Surrogate-model predictions

## I41md TaAs(001) on Pm-3m CoGa(110)
ML-estimated r2SCAN+rVV10 results
separation work: 4.4 J m⁻²

## Fm-3m Th(110) on Fd-3m LiZn(110)
ML-estimated r2SCAN+rVV10 results
separation work: 1.8 J m⁻²